According to ML-r2SCAN, the (211) surface of HfNb2Cr (Fm-3m) has a work function of 3.7 eV.

At the ML-r2SCAN level, crystalline MoTiC2 on amorphous Al2O3 with 4.5 O/nm² between them (remark: a learned potential made the glass; this method failed a lab check) shows an effective work function of 4.2 eV.

According to ML-r2SCAN, a-SiO$_{2}$–La$_{2}$O$_{3}$ (71 mol% SiO$_{2}$, 29 mol% La$_{2}$O$_{3}$) (remark: a learned potential made the glass) has a predicted gap with tail states of 4.6 eV.

At the ML-r2SCAN+rVV10 level, Y$_{2}$CeK$_{3}$S$_{6}$ (No. 12) shows an electron effective mass of 0.9 m_e.

At the ML-r2SCAN level, ordered ZnGa$_{2.5}$Al$_{0.5}$ (No. 71) shows a plasma frequency of 9.0 eV.

At the ML-r2SCAN+rVV10 level, TaNi$_{2}$(001) covered by BP(100) (remark: this method failed a lab check) shows a work of separation of 4.3 J/m².

At the ML-r2SCAN level, Ta$_{9}$Pb$_{12}$O$_{20}$F$_{29}$ (No. 87) (remark: without LO-TO splitting) shows a highest zone-center phonon of 883 cm-1.

At the ML-r2SCAN level, Sn$_{2}$TiZr$_{6}$ (No. 189) shows a plasma frequency of 2.2 eV.

At the ML-r2SCAN+U+rVV10 level, a (22-1)-oriented NiGeO$_{3}$ surface (No. 15) shows a surface energy of 1.4 J/m2.

According to ML-r2SCAN, quasi-harmonic to first order, NbAlCu2O5 (P2/c) has a mean linear thermal expansion at 300 K by r2SCAN of 5 10⁻⁶/K.

According to ML-r2SCAN, AuPd$_{12}$La$_{4}$ (No. 18) has a plasma frequency of 2.8 eV.

At the ML-r2SCAN+rVV10 level, a (100)-oriented ReHfRb$_{2}$O$_{6}$ surface (No. 225) shows a surface energy of 1.1 J/m2.

At the ML-r2SCAN+rVV10 level, Pbca ZnSb(100) on I-42d CuGaS2(110) (remark: this method failed a lab check) shows a work of separation of 0.5 J/m².

According to an ML model of a dielectric-dependent hybrid + SOC, the SrSn$_{0.5}$Hf$_{0.5}$O$_{3}$/CaSnO$_{3}$ interface, strained to NdScO$_{3}$ (001) (remark: this method failed a lab check) has a hole barrier from the first layer into the second of 0.0 eV.

According to ML-r2SCAN+rVV10 with HSE06 band edges, MgTe(10-10) grown on Mg$_{2}$Ge(111) has a valence offset (film less substrate) of -1.7 eV.

At the ML-r2SCAN level, a V$_{3}$Pd/β-Ga$_{2}$O$_{3}$(001) Schottky contact shows an interface energy of -0.1 J/m².

At the ML-r2SCAN level, amorphous Si52La33B15 oxide (remark: a learned potential made the glass) shows a static dielectric constant of 10.

At the ML-r2SCAN level, Au solute in Cu at 900 K shows a free energy of segregation to grain boundaries of -0.3 eV.

According to ML-RPBE, a (10-1)-oriented Pt$_{16}$B$_{3}$ surface (No. 15) has a work function of 5.3 eV.

According to ML-r2SCAN, ordered Na$_{1.5}$Li$_{0.5}$CN$_{2}$ (No. 148) (remark: without LO-TO splitting) has a highest zone-center phonon of 2094 cm-1.

According to ML-TASK, InAg$_{2}$BS$_{4}$ (No. 82) has a predicted band gap of 2.3 eV.

According to ML-r2SCAN+rVV10 with HSE06 band edges, KAuO$_{2}$(001) grown on CuGaSe$_{2}$(110), coincidence cell 2 has a valence offset (film less substrate) of 0.6 eV.

According to ML-r2SCAN, a (10-11)-oriented Pt$_{2}$V$_{2}$N surface (No. 166) has a work function of 4.5 eV.

At the ML-r2SCAN level, Pt$_{4}$MgP$_{6}$ (No. 15) shows a predicted band gap of 0.4 eV.

At the ML-r2SCAN level, the a-HfSiO$_{4}$/Nb$_{3}$Tl interface, with 2 O/nm² at the interface (remark: a learned potential made the glass; this method failed a lab check) shows an effective work function of 4.4 eV.

At the ML-r2SCAN level, tetragonal intermetallic NdCuIn5 (P4/mmm) shows a plasma energy in r2SCAN of 5.6 eV.

According to ML-r2SCAN+rVV10 with HSE06 band edges, TmNiSb(110) grown on CrSBr(001) (remark: 4f levels left out) has a valence offset (film less substrate) of 1.4 eV.

According to ML-r2SCAN with HSE06 band edges, a niobium dopant on a zinc site in ordered Mg$_{0.25}$Zn$_{0.75}$O (No. 31) (in the growth environment that most promotes this defect) (remark: further charges may be stable) has a formation energy with Fermi level in mid gap of -0.2 eV.

At the ML-r2SCAN+rVV10 level, a-ZnO–TeO$_{2}$ (53 mol% ZnO, 47 mol% TeO$_{2}$) (remark: a learned potential made the glass) shows a density of 5.5 g/cm³.

At the ML-r2SCAN level, Pt$_{12}$CrTa$_{3}$ (No. 123) shows a plasma frequency of 2.5 eV.

According to ML-RPBE, a (010)-oriented Ir$_{6}$Tl$_{4}$O$_{19}$ surface (No. 9) has an adsorption energy of CH3 by RPBE of -0.2 eV.

At the ML model of the study of adsorption in HSE06 (starting from r2SCAN's structures) level, the (001) surface of Ti3TaPtRh7 (Pmm2) shows an adsorption energy of H by HSE06 of -0.8 eV.